Estimates, from a fitted model

Columns: ML-estimated Debye temperature θ_D [K]; ML-estimated Young's modulus [GPa]
Ba2CuTe0.35W0.65O6 is 345 141
CuZrSe2 is 230 74
Nb0.06Mo0.94B2 is 781 471
Fe0.77Ni0.23 is 397 157
CaRhIn6 is 206 76
Gd11Si4In9 is 236 94
Ba0.977Sr0.027V1.003Si1.985P0.01O7 is 487 133
Cu4YBa2Se8 is 210 57